Predictions of a model fitted to DFT for possibly hypothetical materials (not first-principles results)

ML-DFT (r2SCAN) run on La9V6Ag6As2Pt (I-4m2) finished: C66 = 27 GPa